Approximate values from a learned model for real and hypothetical materials (not calculations)

Q: What does ML-r2SCAN+rVV10 give for the BaTiO₃(11-20) [R3m]/BiVO₄(010) [C2/c] interface (remark: this method failed a lab check)?
A: The work of separation is 1.43 J/m².

Q: What does an ML model of the study of adsorption in HSE06 (starting from r2SCAN's structures) give for the (100) surface of MnRh3Sb4 (C2/m)?
A: The HSE06-calculated hydrogen adsorption energy ΔE_H is -0.24 eV.